RuGa2(001) covered by cubic ZrO2(111) was studied in ML-r2SCAN+rVV10 with HSE06 band edges, where its VBO (film relative to the substrate) equals -3.7 eV.
HoN(100) covered by Cd2GeAs4(100) was studied in ML-r2SCAN+rVV10 with HSE06 band edges (remark: 4f levels left out), where its VBO (film relative to the substrate) equals 0.2 eV.